Approximate values from a learned model for possibly hypothetical materials.

AuGaSiO<sub>5</sub> (space group Pnnm) by ML-DFT (r2SCAN) => electron band mass 2.56 m₀
Sr<sub>8</sub>Hf<sub>3</sub>Sb<sub>4</sub>O<sub>24</sub> (space group R-3c) by ML-DFT (r2SCAN) => bulk modulus 145 GPa
C<sub>15</sub>H<sub>16</sub>N<sub>2</sub> (space group P-1) by ML-r2SCAN+rVV10 => hole mass 7.7 m₀
a-Al<sub>2</sub>O<sub>3</sub> with a Ga<sub>3</sub>Al overlayer by ML-DFT (r2SCAN) (remark: a learned potential made the glass; this method failed a lab check) => Φ<sub>m</sub>,eff 3.85 eV
Ca<sub>3</sub>Zn<sub>6</sub>Ni<sub>4</sub>Rh (space group P-6m2) by ML-DFT (r2SCAN) => plasma frequency ω<sub>p</sub> 3.90 eV
Y<sub>3</sub>ZrN<sub>4</sub> (space group Cmmm), (132) face by ML-DFT (PBEsol) => work function Φ 1.90 eV
HgZn<sub>2</sub>Te<sub>3</sub> (space group P4<sub>2</sub>/m) by ML-r2SCAN+rVV10 => average lattice thermal conductivity κ<sub>L</sub> at room temperature without isotope scattering (Boltzmann transport equation, r2SCAN) 1.00 W m⁻¹ K⁻¹
ScGaAl<sub>2</sub>O<sub>6</sub> (space group P2<sub>1</sub>/m), 300 K by ML-DFT (r2SCAN) => isotopically pure κ<sub>ph</sub> 15.2 W m⁻¹ K⁻¹
BaAl<sub>4</sub>O<sub>7</sub> (space group C2/c), 300 K by ML-DFT (r2SCAN) => isotopically pure κ<sub>ph</sub> 7.2 W m⁻¹ K⁻¹
KNbO<sub>3</sub>/K<sub>0.5</sub>Ag<sub>0.5</sub>Ta<sub>0.75</sub>Sb<sub>0.25</sub>O<sub>3</sub> on KNbO<sub>3</sub>(001) by an ML model of a dielectric-dependent hybrid with spin–orbit coupling (remark: this method failed a lab check) => valence band step from K<sub>0.5</sub>Ag<sub>0.5</sub>Ta<sub>0.75</sub>Sb<sub>0.25</sub>O<sub>3</sub> to KNbO<sub>3</sub> 0.12 eV
PdReTcTe (space group P4/nmm) by ML-DFT (r2SCAN) => predicted band gap 0.00 eV
HfAl (space group Pm-3m) by ML-DFT (PBEsol) => ρ(300 K) 20.6 μΩ cm